Q: What does ML-r²SCAN give for tetragonal SmRh₃As in P4̄2m, No. 111?
A: The sunlight absorbed by an opaque piece is 40.4 %.

Task: estimate the ML-r²SCAN result for orthorhombic PtZnAu in Immm, No. 71.
Answer: sunlight absorbed by an opaque piece 34.6 %